Machine-learning estimates for known or invented materials.

Calculations on Ba2AsSe (Cmcm) with ML-HSE06 yield an estimated energy band gap of 0.61 eV. With ML-PBE0, we obtain for SbMn3SrF11 (P63) an estimated energy band gap of 5.27 eV. Calculations on CuTe2GaS4 (I-4) with ML-HSE06 yield an estimated energy band gap of 1.44 eV. Calculations on Rb4KZn3F12 (Im-3m) with ML-HSE06 yield an estimated energy band gap of 0.00 eV. Calculations on Sn2Sb2PdPt (F-43m) with ML-G0W0 with spin-orbit coupling yield an estimated energy band gap of 0.32 eV. With ML-HSE06, we obtain for Sc2Hf5O13 (R3) an estimated energy band gap of 5.87 eV. Calculations on Cs2SnF4 (Fmm2) with ML-HSE06 yield an estimated energy band gap of 4.28 eV. With ML-HSE06, we obtain for Cs21K3Cl16O4 (R-3c) an estimated energy band gap of 3.24 eV. With ML-HSE06, we obtain for ordered Hf0.5Ti0.5FeIrAl (P-4m2) an estimated energy band gap of 1.28 eV. With ML-HSE06, we obtain for Ni6Co3RhO12 (P-1) an estimated energy band gap of 2.01 eV. Calculations on W3TeI6Br (Cm) with ML-HSE06+D3 yield an estimated energy band gap of 1.60 eV. With ML-HSE06+D3, we obtain for SrUO2(SO3)2 (P-1) an estimated energy band gap of 3.43 eV. With ML-HSE06, we obtain for LiBiBa2Mg4W2O8(PO4)4 (C2/m) an estimated energy band gap of 5.30 eV. Calculations on BaLaBiScO6 (Cm) with ML-HSE06 yield an estimated energy band gap of 0.78 eV. Calculations on Ca3Ag4Sn4 (Immm) with ML-HSE06 yield an estimated energy band gap of 0.00 eV. Calculations on CsBaSnTaO6 (F-43m) with ML-HSE06 yield an estimated energy band gap of 5.16 eV. With ML-HSE06, we obtain for CdBeSe2 (Cc) an estimated energy band gap of 2.78 eV. With ML-evGW0, we obtain for RbBeP (P63/mmc) an estimated energy band gap of 2.40 eV. Calculations on Ga4H4NF12 (Pm) with ML-HSE06 yield an estimated energy band gap of 2.36 eV. Calculations on Ba2SrSc6O12 (P63mc) with ML-GW (G0W0@r2SCAN) yield an estimated energy band gap of 5.49 eV. Calculations on BaCaZnGe (F-43m) with ML-HSE06 yield an estimated energy band gap of 0.13 eV. With ML-HSE06, we obtain for SrY2O4 (Fd-3m) an estimated energy band gap of 5.32 eV. Calculations on Lu2Y7N9 (R-3) with ML-HSE06 yield an estimated energy band gap of 1.14 eV. With ML-HSE06, we obtain for AsOCl (P21/c) an estimated energy band gap of 4.44 eV. Calculations on Pr2MgSiO6 (P21/c) with ML-HSE06 (remark: 4f levels left out) yield an estimated energy band gap of 6.08 eV. Calculations on HfThZrSiTe2N4 (P-1) with ML-HSE06 yield an estimated energy band gap of 1.44 eV. With ML-HSE06, we obtain for Ni2CrEr3(PO4)6 (P1) (remark: 4f levels left out) an estimated energy band gap of 2.60 eV. Calculations on ZnPtSeO6 (P-31c) with ML-HSE06 with spin-orbit coupling yield an estimated energy band gap of 3.17 eV. Calculations on Ca3Ni22Pd3O42 (P-31m) with ML-HSE06 yield an estimated energy band gap of 0.40 eV. With ML-HSE06+D3, we obtain for Rb3LiLaAlAg2F12 (Pmn21) an estimated energy band gap of 4.82 eV. Calculations on CaYNiF7 (Pmn21) with ML-HSE06 yield an estimated energy band gap of 6.58 eV. Calculations on Sr3PbSe4 (Pmmm) with ML-DD-r2SCANH with spin-orbit coupling yield an estimated energy band gap of 2.46 eV.